Surrogate-model predictions for known or invented materials (not calculations).

We ran ML-r²SCAN shifted to the HSE06 gap on Sr3TeO6 (R3) and found that its birefringence at long wavelengths is 0.0132.
When MoNiSrF₇ (P2₁/c) is calculated with ML-r²SCAN+U shifted to the HSE06 gap, the birefringence at long wavelengths is 0.0188.
When AuGa₄RbO₇ (C2) is calculated with ML-r²SCAN shifted to the HSE06 gap, the birefringence at long wavelengths is 0.057.
We ran ML-r²SCAN+U shifted to the HSE06 gap on FeBiPbGeO₆ (Imm2) and found that its birefringence at long wavelengths is 0.040.
When SnBa₃Cl₄F₄ (P4mm) is calculated with ML-r²SCAN shifted to the HSE06 gap with spin–orbit coupling, the birefringence at long wavelengths is 0.049.
We ran ML-r²SCAN+U shifted to the HSE06 gap on Ta₂MnSr₃O₉ (C2/m) and found that its birefringence at long wavelengths is 0.0188.
When Cr₃ZnO₈ (C2) is calculated with ML-r²SCAN+U shifted to the HSE06 gap, the birefringence at long wavelengths is 0.131.
When C₁₃H₈Br₂O (C2/c) is calculated with ML-r²SCAN+rVV10 shifted to the HSE06 gap, the birefringence at long wavelengths is 0.44.
When Cd₂Rb₂Te₂O (C2/m) is calculated with ML-r²SCAN shifted to the HSE06 gap with spin–orbit coupling, the birefringence at long wavelengths is 0.235.
We ran ML-r²SCAN+U shifted to the HSE06 gap on W₂Sc₅O₁₂ (C2/m) and found that its birefringence at long wavelengths is 0.28.
When Ta2Pt3Se8 (Pbam) is calculated with ML-r²SCAN shifted to the HSE06 gap, the birefringence at long wavelengths is 0.183.
When Tb₂BaS₄ (Pnma) is calculated with ML-r²SCAN shifted to the HSE06 gap, the birefringence at long wavelengths is 0.044.
When Rb₂LiSmB₂O₆ (Pbcm) is calculated with ML-r²SCAN shifted to the HSE06 gap, the birefringence at long wavelengths is 0.0265.
When Co₃Ba₂F₁₀ (C2/m) is calculated with ML-r²SCAN+U shifted to the HSE06 gap, the birefringence at long wavelengths is 0.0101.
When C₁₂H₁₂N₂O₂Se₂ (P1̄) is calculated with ML-r²SCAN+rVV10 shifted to the HSE06 gap, the birefringence at long wavelengths is 0.46.
We ran ML-r²SCAN+rVV10 shifted to the HSE06 gap on Na2HF (R-3m) and found that its birefringence at long wavelengths is 0.0186.
We ran ML-r²SCAN shifted to the HSE06 gap on Sc₅RbS₈ (C2/m) and found that its birefringence at long wavelengths is 0.103.
When Si₂₄H₂₂CuN₄O₄ (P1̄) is calculated with ML-r²SCAN+rVV10 shifted to the HSE06 gap, the birefringence at long wavelengths is 0.163.
When Dy₂NaRbO₄ (P6₃/mmc) is calculated with ML-r²SCAN shifted to the HSE06 gap, the birefringence at long wavelengths is 0.053.
We ran ML-r²SCAN+rVV10 shifted to the HSE06 gap on Cr(AsF6)2 (P-1) and found that its birefringence at long wavelengths is 0.0197.
When V₂Sc₂CaN₈ (P4̄m2) is calculated with ML-r²SCAN+U shifted to the HSE06 gap, the birefringence at long wavelengths is 0.28.
We ran ML-r²SCAN+rVV10 shifted to the HSE06 gap on C₁₀H₈Sb₂N₄F₄ (R3) and found that its birefringence at long wavelengths is 0.179.
We ran ML-r²SCAN+rVV10 shifted to the HSE06 gap on Tl₇H₇CoTaO₆ (C2/c) and found that its birefringence at long wavelengths is 0.079.
We ran ML-r²SCAN shifted to the HSE06 gap on ZnAuLaAs₂ (P3m1) and found that its birefringence at long wavelengths is 0.227.
When MnZn₂O₄ (Cmmm) is calculated with ML-r²SCAN+U shifted to the HSE06 gap, the birefringence at long wavelengths is 0.210.
We ran ML-r²SCAN+rVV10 shifted to the HSE06 gap on CaAs₂P₄ (Fdd2) and found that its birefringence at long wavelengths is 0.263.
When C16H16ClNO2 (P-1) is calculated with ML-r²SCAN+rVV10 shifted to the HSE06 gap, the birefringence at long wavelengths is 0.36.
We ran ML-r²SCAN shifted to the HSE06 gap with spin–orbit coupling on GaSnNaF₆ (P312) and found that its birefringence at long wavelengths is 0.0059.
We ran ML-r²SCAN+rVV10 shifted to the HSE06 gap on ThBr₃I (C2/m) and found that its birefringence at long wavelengths is 0.103.
When Rb3H2I (P-3m1) is calculated with ML-r²SCAN+rVV10 shifted to the HSE06 gap, the birefringence at long wavelengths is 0.0064.
We ran ML-r²SCAN shifted to the HSE06 gap on Mo₃K₂S₄ (R3̄) and found that its birefringence at long wavelengths is 0.260.
We ran ML-r²SCAN+rVV10 shifted to the HSE06 gap on KUS2F (P21/m) and found that its birefringence at long wavelengths is 0.35.